Machine-learning estimates, not calculations

At the ML-r2SCAN+rVV10 level, Im-3m Nb(110) on Fd-3m TiW(100) [bcc (100)] shows an ideal work of separation (W_sep) of 4.03 J m⁻².
According to ML-r2SCAN+rVV10, P-31c Ti6O(0001) on P-3m1 Ni2In3(0001) has an ideal work of separation (W_sep) of 3.15 J m⁻².
At the ML-r2SCAN+rVV10 level, NiSb(0001)/ZrTe₂(0001) shows an ideal work of separation (W_sep) of 1.97 J m⁻².
At the ML-r2SCAN+rVV10 level, TaO₂(100)/hexagonal La(0001) shows an ideal work of separation (W_sep) of 1.77 J m⁻².
At the ML-r2SCAN+rVV10 level, MnAs(10-10)/MgI₂(0001) (remark: this method failed a lab check: work of separation) shows an ideal work of separation (W_sep) of 0.19 J m⁻².
At the ML-r2SCAN+rVV10 level, R-3m PtCoO2(0001) on Pnma NiGe(001) shows an ideal work of separation (W_sep) of 4.52 J m⁻².
At the ML-r2SCAN+rVV10 level, R-3m RbTbS2(10-14) on I41/amd TbVO4(100) shows an ideal work of separation (W_sep) of 0.62 J m⁻².
At the ML-r2SCAN+rVV10 level, hexagonal Co(0001)/CaCO₃(0001) (remark: this method failed a lab check: work of separation) shows an ideal work of separation (W_sep) of 0.8 J m⁻².
According to ML-r2SCAN+rVV10, Na₃Sb(10-10)/KMgF₃(100) has an ideal work of separation (W_sep) of 0.38 J m⁻².
According to ML-r2SCAN+rVV10, LaZn(110)/YH₂(111) has an ideal work of separation (W_sep) of 1.28 J m⁻².
At the ML-r2SCAN+rVV10 level, Pt(110)/Co₂MnGe(110) shows an ideal work of separation (W_sep) of 4.62 J m⁻².
According to ML-r2SCAN+rVV10, HfN(100)/FeNi₃(100) has an ideal work of separation (W_sep) of 3.35 J m⁻².
At the ML-r2SCAN+rVV10 level, Mo₂B(001)/In₄Se₃(010) (remark: this method failed a lab check: work of separation) shows an ideal work of separation (W_sep) of 1.73 J m⁻².
At the ML-r2SCAN+rVV10 level, P-3m1 CaMg2As2(10-11) on C2/c PrNbO4(22-1) shows an ideal work of separation (W_sep) of 0.84 J m⁻².
According to ML-r2SCAN+rVV10, CaF₂(111)/rhombohedral InSe(0001) has an ideal work of separation (W_sep) of 0.32 J m⁻².
At the ML-r2SCAN+rVV10 level, P63/mmc Ti2InN(0001) on P21/c Ba2TiO4(001) (remark: this method failed a lab check: work of separation) shows an ideal work of separation (W_sep) of 1.41 J m⁻².
According to ML-r2SCAN+rVV10, YSe(100)/Hf₃Ge₂(100) has an ideal work of separation (W_sep) of 1.51 J m⁻².
At the ML-r2SCAN+rVV10 level, C2/m CuAl(11-2) on R-3m SrCN2(11-20) (remark: this method failed a lab check: work of separation) shows an ideal work of separation (W_sep) of 1.08 J m⁻².
At the ML-r2SCAN+rVV10 level, RuAl(110) on Sc-ended ScB2(11−21) (aluminium diboride structure) (remark: this method has passed no lab check, and failed one on pairs that react) shows a separation work of 2.79 J m⁻².
According to ML-r2SCAN+rVV10, P6/mmm YCu5(0001) on Im-3m Li(100) has an ideal work of separation (W_sep) of 2.11 J m⁻².
At the ML-r2SCAN+rVV10 level, Os(0001) deposited on Ru-ended RuSi(111) (remark: this method has passed no lab check, and failed one on pairs that react) shows a separation work of 4.3 J m⁻².
According to ML-r2SCAN+rVV10, P63/mmc Cr2AlC(0001) on F-43m InAs(111)A (remark: this method failed a lab check: work of separation) has an ideal work of separation (W_sep) of 2.98 J m⁻².
At the ML-r2SCAN+rVV10 level, P6/mmm ThNi2(10-11) on P3121 GeO2(10-11) (remark: this method failed a lab check: work of separation) shows an ideal work of separation (W_sep) of 2.87 J m⁻².
At the ML-r2SCAN+rVV10 level, In(101)/BeS(111)B (remark: this method failed a lab check: work of separation) shows an ideal work of separation (W_sep) of 0.59 J m⁻².
According to ML-r2SCAN+rVV10, Hf₃AlN(010)/Ag₃Sn(001) has an ideal work of separation (W_sep) of 3.15 J m⁻².
At the ML-r2SCAN+rVV10 level, Sc₅Si₃(10-10)/CuRhO₂(01-12) (remark: this method failed a lab check: work of separation) shows an ideal work of separation (W_sep) of 3.55 J m⁻².
According to ML-r2SCAN+rVV10, TaS₂(0001)/AgLaOS(001) (remark: this method failed a lab check: work of separation) has an ideal work of separation (W_sep) of 0.99 J m⁻².
According to ML-r2SCAN+rVV10, RuO₂(100)/Sb(0001) has an ideal work of separation (W_sep) of 0.62 J m⁻².
According to ML-r2SCAN+rVV10, Fm-3m Cu(110) on R-3m B6As(10-11) (remark: this method failed a lab check: work of separation) has an ideal work of separation (W_sep) of 2.49 J m⁻².
At the ML-r2SCAN+rVV10 level, Cmcm TaB(010) on Pbca HfO2(010) (remark: this method failed a lab check: work of separation) shows an ideal work of separation (W_sep) of 3.22 J m⁻².
According to ML-r2SCAN+rVV10, Pt₃Si(10-1)/Ti₃AlN(110) has an ideal work of separation (W_sep) of 5.15 J m⁻².
According to ML-r2SCAN+rVV10, cubic CuI(110)/ZnGa₂O₄(110) has an ideal work of separation (W_sep) of 0.79 J m⁻².